Neither calculated nor measured, every value below is a machine-learned model's estimate of what the named method would find. Some random noise has been added.

Going by estimated HSE06 hybrid DFT, the pair binding energy (neutral defects, > 0 is attractive) for a Mnᵢ-V_{F} pair in cubic CaF₂ should be about 1.5 eV.
When the Sc$_{\mathrm{i}}$–Li$_{\mathrm{Si}}$ pair in zinc-blende Si$_{0.5}$Ge$_{0.5}$ (alloy in an ordered configuration) is treated with estimated HSE06 hybrid DFT, the pairing energy for neutral pair from neutral constituents (isolated defects minus complex) is 2.74 eV.
According to estimated HSE06 hybrid DFT, the binding energy E$_{b}$ (> 0 is attractive) for neutral pair from neutral constituents for Ba on W's site next to Bi on W's site in 2H-WS2 (P63/mmc) equals 0.8 eV.
Our estimated HSE06 hybrid DFT estimate of the binding energy (neutral pair relative to its separate neutral parts, positive if bound) for the nearest-neighbour pair of substitutional W on the Te site and an extra C atom on the monolayer in ML MoTe2 is 1.54 eV.
For the energy of segregation (dopant at the optimal interface site minus dopant in the semiconductor) of one Zn atom in place of a host Ge atom at an interface site in the Mo/Ge(111) stack (remark: an idealized interface), estimated r2SCAN meta-GGA yields -0.77 eV.
